# Learned estimates of DFT results for materials that may not exist (not first-principles results)

crystal, theory, density [g/cm³]
amorphous Si0.7Sc0.17Y0.13OxNy (N/(N+O) = 0.18), an ML model of a learned potential, 3.03
amorphous Si21Te79, an ML model of a learned potential, 4.80
amorphous Si39Al37Y24 oxide, an ML model of a learned potential, 3.22
"amorphous SrO-TiO2-TeO2 (38 mol% TiO2 and 22 mol% TeO2, balance SrO)", an ML model of a learned potential, 4.45
amorphous As5S3Ga92, an ML model of a learned potential, 4.70
amorphous Si0.75Sr0.21Ti0.04OxNy (N/(N+O) = 0.38), an ML model of a learned potential, 3.12
amorphous Ge20Sb8Se59Si13, an ML model of a learned potential, 4.12
amorphous Si0.69Y0.22Al0.09OxNy (N/(N+O) = 0.36), an ML model of a learned potential, 3.31
"amorphous La2O3-SiO2-Ta2O5 (35.9 mol% La2O3 and 20.3 mol% Ta2O5, balance SiO2)", an ML model of a learned potential, 5.79
amorphous As19S71Si10, an ML model of a learned potential, 2.29
"amorphous SiO2-TiO2-La2O3 (31.9 mol% TiO2 and 6.4 mol% La2O3, balance SiO2)", an ML model of a learned potential, 3.17
amorphous As94Ti4Sc2 oxynitride with 21% N, an ML model of a learned potential, 3.95
amorphous Sr59As41 oxynitride with 10% N, an ML model of a learned potential, 4.29
"amorphous MgO-SiO2 (44 mol% SiO2, balance MgO)", an ML model of a learned potential, 2.68
amorphous La62As38 oxynitride with 23% N, an ML model of a learned potential, 5.54
amorphous Si51Mg28La21 oxynitride with 34% N, an ML model of a learned potential, 3.83